- rutile-type GeO2(101)–CuAu(101) interface: ML-r2SCAN+rVV10 (remark: this method failed a lab check) separation work 1.2 J/m2
- B-terminated TiB2(0001)–V(110) interface: ML-r2SCAN+rVV10 (remark: this method failed a lab check) separation work 6.6 J/m2
- Pt2Si(101)–Ir(111) interface: ML-r2SCAN+rVV10 (remark: this method failed a lab check) separation work 3.2 J/m2
- Bi2O3(010)–Sb(0001) interface: ML-r2SCAN+rVV10 (remark: this method failed a lab check) separation work 0.3 J/m2
- quartz-type GeO2(0001)–TiAl(101) interface: ML-r2SCAN+rVV10 (remark: this method failed a lab check) separation work 1.8 J/m2
- Sr-terminated SrZrO3(101)–Mg(0001) interface: ML-r2SCAN+rVV10 (remark: this method failed a lab check) separation work 0.8 J/m2
- Y(0001) on Hf-ended SrHfO3(101) (orthorhombic perovskite structure): ML-r2SCAN+rVV10 (remark: this method failed a lab check) separation work 1.9 J/m2
- Pd(001) on GeO2(100) (rutile structure): ML-r2SCAN+rVV10 (remark: this method failed a lab check) separation work 0.8 J/m2